To the reader: each result here is what a machine-learned model estimates the named functional would give, not a calculation or measurement. Some random noise has been added.

Evaluating the E<sub>b</sub> (> 0 is attractive) for neutral pair from neutral constituents for the ruthenium-niobium pair (Ru<sub>i</sub>–Nb<sub>Si</sub>) in Si with ML-predicted HSE06 gives 1.15 eV.
In ML-predicted r2SCAN, the interfacial work of separation (both surfaces relaxed, impurity retained by the one that binds it more strongly) associated with TiN(001) bonded to Ta-terminated Ta₂AlC(0001) with H at an areal density of 13.3 nm^-2 in between (remark: not checked against measurements) is 0.49 J m-2.
Our ML-predicted r2SCAN estimate of the relaxed film-substrate work of separation for the W(110)/rock salt-structured TaN(110) interface after the addition of S at a dose of 3.7e14 cm^-2 (remark: not checked against measurements) is 1.83 J m-2.
The ML-predicted r²SCAN+rVV10 value of the interfacial work of separation (both surfaces relaxed, impurity retained by the one that binds it more strongly) for CuZn(110) on ZrN(001) with S impurities at 1.3e15 cm⁻² where the two meet (remark: this method has passed no lab check, and failed one on pairs that react) is 1.51 J m-2.
For reference, the ML-predicted HSE06 complex binding energy for neutral pair from neutral constituents (energy cost of separating the pair) for the vacancy-lanthanum pair (V(S)–La(Mo)) in 2H-MoS₂ (P6₃/mmc, no. 194) is 2.5 eV.
If ML-predicted HSE06 is used for a dopant-vacancy complex of composition NSi2V in Ge (remark: all defects neutral), the resulting cumulative binding energy is 1.9 eV.
This section concerns the (Mg$_{\mathrm{Si}}$–Ag$_{\mathrm{i}}$) defect complex in diamond cubic Si (Fd$\bar{3}$m), whose binding energy E$_b$ (energy released on pairing) for neutral pair from neutral constituents in ML-predicted HSE06 is about 2.07 eV.
Entry for Hf at an interstitial site complexed with substitutional Si on the S site in cubic ZnS: ML-predicted HSE06 binding energy (positive if they attract) (between neutral defects) = 5.1 eV.
Note that the ML-predicted r2SCAN bulk-to-interface segregation energy for the B-on-Si substitution at the Hf₃Si₂ (U3Si2 type)/Si(111) interface (remark: an idealized interface) is about -1.2 eV.
In the case of the complex formed when an extra Mo atom between lattice sites joins a vacancy decorated with one Bi on adjacent substitutional sites in diamond-cubic Ge (Fd-3m), the capture energy (drop in energy on adding one neutral interstitial to the neutral cluster) from ML-predicted HSE06 is 2.16 eV.
When NiAl(110) on LiAlO₂(100) with a sheet density of 2.3e14 Cl atoms per cm² between them (remark: not checked against measurements) is treated with ML-predicted r2SCAN, the work of separation (relaxed, with the impurity staying on whichever surface gives the lower energy) is 0.12 J m-2.
Question: For a layer of V(110) on a substrate of TeO₂(101) with 10.4 atoms of Mg per square nanometre sandwiched between them (remark: not checked against measurements), what is the work of separation in ML-predicted r2SCAN? Answer: 2.3 J m-2.
The ML-predicted HSE06 data give the binding energy for neutral pair from neutral constituents (energy released on pairing) for Te on Si's site next to Y on Si's site in diamond cubic Si (Fd-3m) as about 2.6 eV.
Q: What is the ML-predicted r2SCAN segregation energy per atom (most stable interface position minus a position inside the semiconductor) for Al₀.₆Nd₀.₄O₁.₅ on Si(100) with an interstitial Pt atom at the interface (remark: an idealized interface; a learned potential made the glass)? A: -0.5 eV.
Density functional theory with ML-predicted r²SCAN+rVV10 puts the work of separation for the NiAl(110)/B-terminated ZrB₂(0001) junction incorporating B at a dose of 1.0e15 cm^-2 (remark: this method has passed no lab check, and failed one on pairs that react) at about 2.9 J m-2.
